Surrogate-model predictions

{"formula": "3C-silicon carbide", "case": "Mg interstitial migration, net charge 0", "xc": "ML-estimated HSE06", "migration barrier [eV]": 1.81}
{"formula": "β-silicon nitride", "case": "diffusion of the Se_{N}-Vac_{N} complex, net charge 0", "xc": "estimated HSE06", "migration barrier [eV]": 5.39}
{"formula": "Sc2O3", "sg": "Ia-3", "case": "Ta migration by the interstitial mechanism, bixbyite, charge +2", "xc": "ML-predicted r2SCAN", "migration barrier [eV]": 2.27}
{"formula": "polar orthorhombic hafnia", "case": "Sc interstitial migration, singly positive", "xc": "ML-predicted r2SCAN", "migration barrier [eV]": 2.31}
{"formula": "rhombohedral lithium tantalate", "case": "H interstitial migration, singly negative", "xc": "surrogate HSE06", "migration barrier [eV]": 0.72}
{"formula": "rutile germania", "case": "Sb interstitial migration, net charge +5", "xc": "ML-predicted HSE06", "migration barrier [eV]": 2.05}
{"formula": "zinc-blende ZnTe", "case": "diffusion of the W_{Zn}-Vac_{Zn} complex, doubly negative", "xc": "estimated r2SCAN", "migration barrier [eV]": 1.53}
{"formula": "wurtzite zinc oxide", "case": "diffusion of the Te_{O}-Vac_{O} complex, doubly positive", "xc": "estimated r2SCAN", "migration barrier [eV]": 2.09}
{"formula": "AlAs", "sg": "F-43m", "case": "Zr migration by the interstitial mechanism, zinc-blende, charge +4", "xc": "ML-r2SCAN", "migration barrier [eV]": 2.07}
{"formula": "rock-salt titanium nitride", "case": "diffusion of the Nb_{N}-Vac_{N} complex", "xc": "ML-predicted r2SCAN", "migration barrier [eV]": 3.86}
{"formula": "wurtzite beryllium oxide", "case": "diffusion of the As_{O}-Vac_{O} complex, triply positive", "xc": "ML-predicted r2SCAN", "migration barrier [eV]": 2.84}
{"formula": "cuprite copper(I) oxide", "case": "Si interstitial migration, net charge +4", "xc": "ML-r2SCAN", "migration barrier [eV]": 1.25}
{"formula": "wurtzite aluminum nitride", "case": "diffusion of the Mn_{Al}-Vac_{Al} complex, net charge -4", "xc": "estimated r2SCAN", "migration barrier [eV]": 2.48}
{"formula": "TiO2", "sg": "I41/amd", "case": "Cu migration by the interstitial mechanism, anatase, charge +3", "xc": "surrogate r2SCAN", "migration barrier [eV]": 0.97}
{"formula": "zinc-blende boron arsenide", "case": "diffusion of the K_{B}-Vac_{B} complex, singly positive", "xc": "ML-HSE06", "migration barrier [eV]": 3.79}
{"formula": "rhombohedral yttrium oxyfluoride", "case": "diffusion of the Ta_{Y}-Vac_{Y} complex, singly negative", "xc": "estimated r2SCAN", "migration barrier [eV]": 3.47}
{"formula": "bixbyite yttria", "case": "As interstitial migration, singly positive", "xc": "estimated HSE06", "migration barrier [eV]": 1.25}
{"formula": "rhombohedral LAO", "case": "Re interstitial migration, singly positive", "xc": "ML-r2SCAN", "migration barrier [eV]": 2.65}
{"formula": "bcc niobium", "case": "diffusion of the B_{Nb}-Vac_{Nb} complex", "xc": "ML-predicted r2SCAN", "migration barrier [eV]": 1.1}
{"formula": "corundum aluminum oxide", "case": "Nb interstitial migration, doubly positive", "xc": "ML-estimated r2SCAN", "migration barrier [eV]": 3.26}
{"formula": "tetragonal zirconium dioxide", "case": "N interstitial migration, singly positive", "xc": "estimated HSE06", "migration barrier [eV]": 1.5}
{"formula": "zinc-blende ZnS", "case": "La interstitial migration, triply positive", "xc": "surrogate r2SCAN", "migration barrier [eV]": 1.32}